Output of a DFT surrogate (not calculations):

We ran ML-r2SCAN+U on CdZnHfF₆ (P312) and found that its C44 is 12.4 GPa.
When ScN₃ (Pm-3m) is calculated with ML-r2SCAN meta-GGA, the C44 is 28.8 GPa.
We ran ML-r2SCAN meta-GGA on Ca2Pu3Zn2P3Pd4 (P63/mmc) and found that its C44 is 34.5 GPa.
We ran ML-r2SCAN meta-GGA on Ca₃IrAl₃Si₂ (P-62m) and found that its C44 is 69.0 GPa.
When Sr₂Mg₃Pt₂Ga (Cm) is calculated with ML-r2SCAN meta-GGA, the C44 is 33.4 GPa.
When SrGaUO₅ (C2/c) is calculated with ML-r2SCAN+U, the C44 is 34.9 GPa.
We ran ML-r2SCAN meta-GGA on Ta3SiC (Pm-3m) and found that its C44 is 93.6 GPa.
When La₆SbAs₂Te₃ (C2/m) is calculated with ML-r2SCAN+rVV10, the C44 is 58.9 GPa.
We ran ML-r2SCAN meta-GGA on Mg₃IrAl₃Y₂ (P-62m) and found that its C44 is 57.8 GPa.
We ran ML-r2SCAN meta-GGA on SrNiGe (C2/m) and found that its C44 is 35.0 GPa.
When Hf3Ca3GaBi2 (P-62m) is calculated with ML-r2SCAN meta-GGA, the C44 is 45.7 GPa.
When WMnCr₂ (Amm2) is calculated with ML-r2SCAN meta-GGA, the C44 is 99.2 GPa.
We ran ML-r2SCAN meta-GGA on La2Cu4ZnGe3 (P-4m2) and found that its C44 is 65.3 GPa.
We ran ML-r2SCAN meta-GGA on Ta₅ZnCu₃MoW₄ (Fmmm) and found that its C44 is 89.9 GPa.
We ran ML-r2SCAN meta-GGA on CaSc₄Al₅Ga₂ (Pmm2) and found that its C44 is 59.1 GPa.
When TiPdAs (P4/nmm) is calculated with ML-r2SCAN meta-GGA, the C44 is 43.2 GPa.
We ran ML-r2SCAN meta-GGA on YSiZnBa₂ (I-4m2) and found that its C44 is 14.9 GPa.
We ran ML-r2SCAN meta-GGA on NbNiCuAl (F-43m) and found that its C44 is 99.3 GPa.
We ran ML-r2SCAN+U+rVV10 on MoTe₂O₇ (P2₁/c) and found that its C44 is 24.6 GPa.
When LaC3(BO3)4 (R32) is calculated with ML-r2SCAN meta-GGA, the C44 is 22.0 GPa.
We ran ML-r2SCAN+rVV10 on Mo₂As₂O₁₁ (R-3m) and found that its C44 is 28.2 GPa.
When PtCu₄Zn₅ (F-43m) is calculated with ML-r2SCAN meta-GGA, the C44 is 82.4 GPa.
When Sr₂Pd₃AgZn₄ (P-4m2) is calculated with ML-r2SCAN meta-GGA, the C44 is 25.6 GPa.
We ran ML-r2SCAN meta-GGA on Ca₃Mg₉Sc₆Zn₂ (Pm) and found that its C44 is 32.1 GPa.
When SrPd₂ZnSn (I-4m2) is calculated with ML-r2SCAN meta-GGA, the C44 is 23.4 GPa.
We ran ML-r2SCAN meta-GGA on Ce₃Y₄Hf₈ (Cmcm) and found that its C44 is 36.3 GPa.
We ran ML-r2SCAN meta-GGA on CsK₂Br₃O₉ (P-1) and found that its C44 is 10.9 GPa.
When HfPd₂Ni₅ (Fmmm) is calculated with ML-r2SCAN meta-GGA, the C44 is 99.3 GPa.
We ran ML-r2SCAN meta-GGA on Y₃Ga₂Sn₃ (R3c) and found that its C44 is 41.7 GPa.
When TiBe2Zn3 (P6/mmm) is calculated with ML-r2SCAN meta-GGA, the C44 is 89.0 GPa.
We ran ML-r2SCAN+rVV10 on Dy₆As₂TeS₃ (C2/m) and found that its C44 is 77.4 GPa.
We ran ML-r2SCAN meta-GGA on Sr₂Ag₄Al₃Sn (P-4m2) and found that its C44 is 26.7 GPa.